Values estimated by a neural network for real and hypothetical materials (not first-principles results).

| formula | space group | system | functional | remark | result |
|---|---|---|---|---|---|
| AsBe$_3$N | P4/mbm | - | ML-DFT-r2SCAN | - | effective mass of electrons 0.31 m_0 |
| amorphous Y49Si37Al14 oxynitride with 24% N | - | - | ML-DFT-HSE06 | a learned potential made the glass | estimated electronic gap counting tail states 4.39 eV |
| amorphous Zn-Zr-Sn-O (cation ratio Zn:Zr:Sn = 34:34:32) | - | - | ML-r²SCAN+rVV10 | a learned potential made the glass | mass density (ρ) 5.92 g/cm³ |
| K$_2$PRb | Pmmn | - | ML-r²SCAN+rVV10 | - | enthalpy of formation -0.36 eV atom⁻¹ |
| Au$_6$Hf$_4$O$_{21}$Sr$_2$Ti | C2/m | - | ML-DFT-r2SCAN | - | enthalpy of formation -2.12 eV atom⁻¹ |
| Ac$_3$Bi$_2$O$_6$ | P-62m | - | ML-DFT-r2SCAN | - | rigidity modulus 27.3 GPa |
| trigonal Zr$_5$Te$_6$(10-11) on cubic Ag$_2$O(110) | - | - | ML-r²SCAN+rVV10 | this method failed a lab check | work of separation 2.44 J m⁻² |
| BaSnO$_3$–Ca$_{0.5}$Sr$_{0.5}$TiO$_3$ heterointerface, (001) orientation, at the in-plane lattice constant of LaInO$_3$ | - | - | an ML model of a dielectric-dependent hybrid + spin-orbit coupling | this method failed a lab check | conduction band offset (second layer relative to the first layer) 0.91 eV |
| SrGe$_{0.25}$Sn$_{0.75}$O$_3$–PbHfO$_3$ heterointerface, (001) orientation, at the in-plane lattice constant of SrTiO$_3$ | - | - | an ML model of a dielectric-dependent hybrid + spin-orbit coupling | this method failed a lab check | valence band offset (first layer relative to the second layer) -1.39 eV |
| Gd on top of AlN(000-1) | - | - | ML-r²SCAN with HSE06 band edges | this method failed a lab check; 4f levels left out | n-type barrier height 2.09 eV |
| amorphous Ti-Hf-Mg-O (cation ratio Ti:Hf:Mg = 71:23:6) | - | - | ML-r²SCAN+rVV10 | a learned potential made the glass | ΔE$_f$ -3.40 eV atom⁻¹ |
| ordered MnSi$_{1.6}$Ge$_{2.4}$Te$_2$Pd$_3$ | I-4m2 | - | ML-DFT-r2SCAN | - | plasma energy 2.13 eV |
| S$_4$Tb$_2$Zn | Pnma | (121) face, from the bulk band edges | ML-r²SCAN+rVV10 | 4f levels left out | VBM depth below vacuum 6.46 eV |
| F$_6$KRbU | P-31c | - | ML-r²SCAN+U | - | effective mass of electrons 38 m_0 |
| CInSc$_2$V | P4/mmm | - | ML-DFT-r2SCAN | without LO-TO splitting | highest phonon wavenumber at q = 0 (without LO–TO splitting) 546 cm-1 |
| Mg$_{0.1875}$Zn$_{0.8125}$Se–Hg$_{0.1875}$Cd$_{0.8125}$S$_{0.6875}$Se$_{0.3125}$ heterointerface, (001) orientation, at the in-plane lattice constant of AlAs$_{0.5}$Sb$_{0.5}$ | - | - | ML-HSE06 + spin-orbit coupling | this method failed a lab check | valence band offset (first layer relative to the second layer) 0.19 eV |